ML estimates for possibly hypothetical materials:

Formula & Symmetry & System & Method & Result \\
\hline
(100) cubic Ca$_6$NbN$_8$ surface & No. 225 & - & ML-r2SCAN meta-GGA & oxygen adsorption energy calculated with the r²SCAN functional -0.31 eV \\
(121) triclinic LiTaNb$_7$MoPd$_7$ surface & No. 1 & - & an ML model of the study of adsorption in HSE06+D4 (starting from r²SCAN's structures) & HSE06-D4 adsorption energy of OH -2.06 eV \\
Mg5Ti5Mn2Ru8 & P4/n & (310) surface & an ML model of the study of adsorption in HSE06+D4 (starting from r²SCAN's structures) & ΔE$_{ads}$ of H (HSE06-D4) -1.19 eV \\
Ti2Zn6Si3GeN12 & Pmn21 & (010) surface & ML-RPBE & RPBE adsorption energy of C 4.10 eV \\
(0001) hexagonal Hf$_3$Ba surface & No. 182 & - & ML-RPBE & RPBE adsorption energy of N -1.81 eV \\
(010) triclinic W$_9$C surface & No. 2 & - & ML-r2SCAN meta-GGA & hydrogen adsorption energy calculated with the r²SCAN functional -1.03 eV \\
(010) orthorhombic CaCsI$_3$ surface & No. 63 & - & an ML model of the study of adsorption in HSE06+D4 (starting from r²SCAN+rVV10's structures) & ΔE$_{ads}$ of H (HSE06-D4) 1.92 eV \\
(10-14) rhombohedral Sr$_2$Hf$_7$O$_{16}$ surface & No. 148 & - & an ML model of the study of adsorption in HSE06 (starting from r²SCAN's structures) & hybrid-DFT (HSE06) adsorption energy for *F 1.19 eV \\
(113) orthorhombic Fe$_3$Ni$_6$Ga surface & No. 59 & - & an ML model of the study of adsorption in HSE06 (starting from r²SCAN's structures) & energy of adsorption of OH from the Heyd–Scuseria–Ernzerhof (HSE06) functional -0.48 eV \\
(10-10) hexagonal ZrTe surface & No. 194 & - & an ML model of the study of adsorption in HSE06+D4 (starting from r²SCAN's structures) & ΔE$_{ads}$ of H (HSE06-D4) -0.95 eV \\
Ba3TaO6 & R-3 & (10-10) surface & ML-RPBE & RPBE adsorption energy of Cl -0.48 eV \\
(110) tetragonal WFePd$_{14}$ surface & No. 123 & - & an ML model of the study of adsorption in HSE06+D4 (starting from r²SCAN's structures) & HSE06-D4 adsorption energy of OH -0.32 eV \\
(0001) hexagonal LaPdAl surface & No. 189 & - & an ML model of the study of adsorption in HSE06 (starting from r²SCAN+rVV10's structures) & energy of adsorption of COOH from the Heyd–Scuseria–Ernzerhof (HSE06) functional -2.25 eV \\
(110) orthorhombic ordered Al$_{0.25}$Ga$_{0.75}$Cr$_4$N$_3$ surface & No. 69 & - & ML-RPBE & RPBE adsorption energy of O -0.87 eV \\
Ba4CaTi5O15 & Cm & (010) surface & an ML model of the study of adsorption in HSE06 (starting from r²SCAN's structures) & energy of adsorption of CO from the Heyd–Scuseria–Ernzerhof (HSE06) functional -0.42 eV \\
(001) tetragonal MgNd$_2$B$_2$ surface & No. 139 & - & ML-r2SCAN meta-GGA & fluorine adsorption energy calculated with the r²SCAN functional -2.91 eV \\
La6C2NSe3 & C2/m & (111) surface & ML-RPBE & RPBE adsorption energy of CO -1.51 eV \\
(103) orthorhombic Hg$_3$Te$_2$Se surface & No. 44 & - & ML-r2SCAN meta-GGA & hydrogen adsorption energy calculated with the r²SCAN functional 0.62 eV \\
CuZn2InSe4 & I-42m & (102) surface & an ML model of the study of adsorption in HSE06+D4 (starting from r²SCAN's structures) & ΔE$_{ads}$ of S (HSE06-D4) 0.67 eV \\
ScSi3V2 & Cmmm & (010) surface & ML-r2SCAN meta-GGA & hydrogen adsorption energy calculated with the r²SCAN functional -0.16 eV \\
(100) cubic Ta$_3$V$_2$Ag$_{15}$Te$_{12}$S$_8$ surface & No. 215 & - & an ML model of the study of adsorption in HSE06+D4 (starting from r²SCAN's structures) & ΔE$_{ads}$ of H (HSE06-D4) 0.25 eV \\
(110) cubic Rh$_3$Al surface & No. 225 & - & an ML model of the study of adsorption in HSE06 (starting from r²SCAN's structures) & hybrid-DFT (HSE06) adsorption energy for *H -0.71 eV \\
HoCo2Si3 & Cmcm & (130) surface & ML-RPBE & RPBE adsorption energy of N -0.62 eV \\
(111) cubic Pd$_3$In surface & No. 221 & - & ML-RPBE & RPBE adsorption energy of CH$_3$ 1.05 eV \\
(112) tetragonal Mg$_8$Ni$_7$RuMn$_8$In$_8$ surface & No. 119 & - & an ML model of the study of adsorption in HSE06 (starting from r²SCAN's structures) & hybrid-DFT (HSE06) adsorption energy for *H -0.86 eV \\
(110) tetragonal GaTi$_2$SiN$_5$ surface & No. 141 & - & ML-RPBE & RPBE adsorption energy of H -0.63 eV \\
(0001) rhombohedral Sr$_2$Ni$_3$Zn surface & No. 166 & - & an ML model of the study of adsorption in HSE06 (starting from r²SCAN+rVV10's structures) & energy of adsorption of CO from the Heyd–Scuseria–Ernzerhof (HSE06) functional -2.63 eV \\
AlHf4N3 & P63/mmc & (10-12) surface & ML-RPBE & RPBE adsorption energy of OH -2.17 eV \\
(20-1) monoclinic Sc$_2$LaGe$_2$ surface & No. 12 & - & ML-RPBE & RPBE adsorption energy of CH$_3$ 0.33 eV \\
(10-1) triclinic YZn$_2$Ga$_3$Si$_2$N$_8$ surface & No. 1 & - & an ML model of the study of adsorption in HSE06 (starting from r²SCAN's structures) & hybrid-DFT (HSE06) adsorption energy for *H -0.54 eV \\
(105) tetragonal Cr$_2$Cu$_3$ surface & No. 139 & - & ML-RPBE & RPBE adsorption energy of H -0.44 eV \\
(103) tetragonal MgNi$_2$Si$_2$ surface & No. 139 & - & ML-r2SCAN meta-GGA & fluorine adsorption energy calculated with the r²SCAN functional -1.70 eV \\